Surrogate-model predictions for known or invented materials.

With ML-r2SCAN, we obtain for a neutral O vacancy ($\mathrm{V_{O}}$) in cubic NaOs$_2$O$_6$ (space group Fd$\bar{3}$m) (under oxygen-rich conditions) a formation energy of 2.55 eV.
With ML-HSE06, we obtain for P substituting for Ge ($\mathrm{P_{Ge}}$) in orthorhombic Ge$_2$Si (space group Cmcm) (remark: further charges may be stable) a transition level above valence band (+1/0) of 0.87 eV.